Surrogate-model predictions

At the estimated HSE06 level, a chromium–nitrogen defect pair (Cr$_{\mathrm{i}}$–N$_{\mathrm{O}}$) in monoclinic HfO$_{2}$ shows an association energy (positive if bound) for neutral defects of 2.84 eV.